Approximate values from a learned model for possibly hypothetical materials.

ML-r²SCAN predicts that Y2Rh3FeP4 (space group P-4m2) has a reflectivity at 450 nm of 43 %.
ML-HSE06 gives the (110) surface of Sr8ZrGe7O24 (space group I4mm) (from the bulk band edges) an E_vac − E_CBM of 4.1 eV.
ML-r2SCAN+rVV10 gives a Pd2B (010)/Sr3P2O8 (0001) stack a shortest distance across the interface of 2.5 angstrom.
ML-r2SCAN shifted to the HSE06 gap predicts that Ag2Bi2O2TeS (space group P4mm) has a real part of the refractive index at 589 nm with the electric field perpendicular to c of 4.0.